Surrogate-model predictions

Task: estimate the estimated r2SCAN+rVV10 result for a bcc W (100)/hexagonal Ti$_2$AlC (0001) stack.
Answer: interfacial work of separation 4.8 J m-2

Q: What does estimated r2SCAN+rVV10 give for Cmcm BaPdS2(110) on P63/mmc MoS2(0001)?
A: The interfacial work of separation is 0.4 J m-2.

Q: What does estimated r2SCAN+rVV10 give for Pm-3m PdCu3(100) on P213 RhSi(100)?
A: The interfacial work of separation is 3 J m-2.

Q: What does estimated r2SCAN+rVV10 give for a hexagonal AuSn (10-10)/hexagonal TaS$_2$ (0001) stack?
A: The interfacial work of separation is 0.9 J m-2.

Q: What does estimated r2SCAN+rVV10 give for a trigonal ThCu$_2$P$_2$ (0001)/4H SiC (0001)B stack?
A: The interfacial work of separation is 1.8 J m-2.

Q: What does estimated r2SCAN+rVV10 give for P63/mmc Mg(0001) on Fm-3m ScN(100) (remark: this method failed a lab check: work of separation)?
A: The interfacial work of separation is 0.8 J m-2.

Task: estimate the estimated r2SCAN+rVV10 result for a trigonal BaMg$_2$As$_2$ (0001)/cubic CuCl (100) stack.
Answer: interfacial work of separation 1.1 J m-2

Task: estimate the estimated r2SCAN+rVV10 result for a cubic HfRu (100)/cubic RbCaF$_3$ (100) stack (remark: this method failed a lab check: work of separation).
Answer: interfacial work of separation 1.4 J m-2

Q: What does estimated r2SCAN+rVV10 give for a tetragonal PdHg (110)/zinc-blende ZnTe (111)B stack (remark: this method failed a lab check: work of separation)?
A: The interfacial work of separation is 0.9 J m-2.

Task: estimate the estimated r2SCAN+rVV10 result for a cubic CuI (110)/hexagonal BaAgSb (10-10) stack.
Answer: interfacial work of separation 0.5 J m-2

Q: What does estimated r2SCAN+rVV10 give for a hexagonal C (0001)/tetragonal BaO$_2$ (110) stack (remark: this method failed a lab check: work of separation)?
A: The interfacial work of separation is 0.4 J m-2.

Q: What does estimated r2SCAN+rVV10 give for a cubic ZrMo$_2$ (100)/delafossite PtCoO$_2$ (0001) stack?
A: The interfacial work of separation is 6.4 J m-2.

Q: What does estimated r2SCAN+rVV10 give for a fcc Al (100)/monoclinic Pt$_3$Si (11-1) stack?
A: The interfacial work of separation is 3.8 J m-2.

Q: What does estimated r2SCAN+rVV10 give for a cubic TmAu (100)/cubic TmMg (100) stack?
A: The interfacial work of separation is 2.9 J m-2.

Q: What does estimated r2SCAN+rVV10 give for Pm-3m TbZn(110) on Im-3m Mo(100)?
A: The interfacial work of separation is 3.7 J m-2.

Task: estimate the estimated r2SCAN+rVV10 result for a cubic ZnSe$_2$ (100)/cubic MgSe$_2$ (110) stack.
Answer: interfacial work of separation 0.4 J m-2